| Crystal | Symmetry | System | Theory | Remark | Result |
|---|---|---|---|---|---|
| Ba2LaSbTe6 | R-3, #148 | vacancy on the Sb sublattice (V_Sb), in the growth that favours it most | ML-r2SCAN with HSE06 band edges | further charges may be stable | defect formation energy E^f for a mid-gap Fermi level 1.20 eV |
| calcium cyanamide | R-3m, #166 | substitutional La impurity at the Ca site (La_Ca), in the growth that favours it most | ML-r2SCAN with HSE06 band edges | further charges may be stable | defect formation energy E^f for a mid-gap Fermi level 0.12 eV |
| AlBeLa3S7 | P6_3, #173 | substitutional Mg impurity at the La site (Mg_La), in the growth that favours it most | ML-r2SCAN with HSE06 band edges | further charges may be stable | defect formation energy E^f for a mid-gap Fermi level 1.01 eV |
| aluminum antimonide | P6_3mc, #186 | native Al interstitial (Al_i), in the growth that favours it most | ML-r2SCAN with HSE06 band edges | further charges may be stable | defect formation energy E^f for a mid-gap Fermi level 2.13 eV |
| B4O7Sn | Pmn2_1, #31 | I in an interstitial position (I_i) | an ML model of the study of a defect (r2SCAN, against HSE06's band edges) | further charges may be stable | E_form (mid-gap Fermi level, growth conditions favoring the defect) 8.64 eV |
| AlB3BiSbTe9 | P2_1/m, #11 | antisite Bi on the B sublattice (Bi_B), in the growth that favours it most | ML-r2SCAN+rVV10 with HSE06 band edges | further charges may be stable | defect formation energy E^f for a mid-gap Fermi level 1.23 eV |
| magnesium tungstate | P2/c, #13 | H in an interstitial position (H_i), in the growth that favours it most | ML-r2SCAN with HSE06 band edges | further charges may be stable | defect formation energy E^f for a mid-gap Fermi level -0.12 eV |
| Be4ZnPdSe6 | P2/m | Be on Zn's site, in the growth that favours it most | ML-r2SCAN+rVV10 with HSE06 band edges | further charges may be stable | defect formation energy E^f for a mid-gap Fermi level -0.07 eV |
| O20Sn7Zr3 | Cmmm, #65 | native O interstitial (O_i), in the growth that favours it most | ML-r2SCAN with HSE06 band edges | further charges may be stable | defect formation energy E^f for a mid-gap Fermi level 3.18 eV |
| HfO4Zn2 | P4_322, #95 | native Zn interstitial (Zn_i) | an ML model of the study of a defect (r2SCAN, against HSE06's band edges, with one trapped carrier's self-interaction removed) | further charges may be stable | E_form (mid-gap Fermi level, growth conditions favoring the defect) 0.16 eV |
| CuS7SiY3 | P6_3, #173 | substitutional Cl impurity at the S site (Cl_S) | an ML model of the study of a defect (r2SCAN, against HSE06's band edges) | further charges may be stable | E_form (mid-gap Fermi level, growth conditions favoring the defect) 0.65 eV |
| BaCaO2 | R-3m, #166 | Ni in an interstitial position (Ni_i) | an ML model of the study of a defect (r2SCAN, against HSE06's band edges) | further charges may be stable | E_form (mid-gap Fermi level, growth conditions favoring the defect) 2.24 eV |
| Mg2Te3Zn | Cc, #9 | substitutional Li impurity at the Mg site (Li_Mg) | an ML model of the study of a defect (r2SCAN+rVV10, against HSE06's band edges) | further charges may be stable | E_form (mid-gap Fermi level, growth conditions favoring the defect) 0.00 eV |
| B2P4Sr3 | C2/c, #15 | substitutional La impurity at the Sr site (La_Sr), in the growth that favours it most | ML-r2SCAN+rVV10 with HSE06 band edges | further charges may be stable | defect formation energy E^f for a mid-gap Fermi level 0.54 eV |
| sodium aluminate | R-3m, #166 | native Al interstitial (Al_i), in the growth that favours it most | ML-r2SCAN with HSE06 band edges | further charges may be stable | defect formation energy E^f for a mid-gap Fermi level 5.64 eV |
| Y2Zr2O7 | C2/m | Zr on Y's site, in the growth that favours it most | ML-r2SCAN with HSE06 band edges | further charges may be stable | defect formation energy E^f for a mid-gap Fermi level -1.29 eV |